Formula, Space group, Case, Functional, Remark, Result
TiPdGe on 3C-SiC(001), -, -, ML-r2SCAN with HSE06 band edges, this method failed a lab check, n-type SBH 0.33 eV
PtSe2(0001) on a CaBr2(010) substrate, -, -, ML-r2SCAN+rVV10 with HSE06 band edges, this method failed a lab check, n-type SBH 3.06 eV
Rb3AuS2, R-3c, -, ML-r2SCAN, -, ion-clamped dielectric constant (r²SCAN) 3.30
"TiB(001) on a hexagonal ZnTe(10-10) substrate, lattice match 3", -, -, ML-r2SCAN+rVV10 with HSE06 band edges, this method failed a lab check, n-type SBH 1.03 eV
GdBaO, "P4/nmm, No. 129", -, ML-PBEsol, -, G 14.2 GPa
amorphous silicon aluminum scandium oxide (Si0.58Al0.35Sc0.07O1.79), -, -, ML-HSE06, a learned potential made the glass, predicted E_g including tail states 5.69 eV
Al4NiCr3(001), "P4/mmm, No. 123", -, ML-r2SCAN, -, adsorption energy of OH calculated with the r²SCAN functional -1.48 eV
SrK2Si3O8, "P21, No. 4", -, ML-r2SCAN, -, total (electronic + ionic) dielectric constant 7.3
RhMg11Sr, "C2/m, No. 12", -, ML-r2SCAN, -, G 21.9 GPa
Er2Pt on GaSb(110), -, -, ML-r2SCAN with HSE06 band edges, this method failed a lab check; 4f levels left out, n-type SBH 0.24 eV
Ge6H14O5, "P21, No. 4", -, ML-r2SCAN+rVV10, -, hole effective mass m_p* 5.1 m₀
Y2W4O15, P-1, "(001) surface, from the bulk band edges", ML-HSE06, -, ionization potential (IP) 9.64 eV
"a-HfO2–crystalline Ni3Al interface, interfacial oxygen 4.5 nm⁻²", -, -, ML-r2SCAN, a learned potential made the glass; this method failed a lab check, metal gate effective work function 4.83 eV
ReI2, "P63/mmc, No. 194", temperature: 300, ML-r2SCAN+rVV10, -, "Tr(κ_L)/3 of the isotopically pure material at 300 K (BTE, r2SCAN functional) 2.38 W m-1 K-1"
In4V7Mo5O24, Pm, (010) surface, ML-r2SCAN, -, work function Φ 4.44 eV
CaLaV2O6, Cm, (001) surface, ML-r2SCAN+U+rVV10, -, ionization potential (IP) 3.23 eV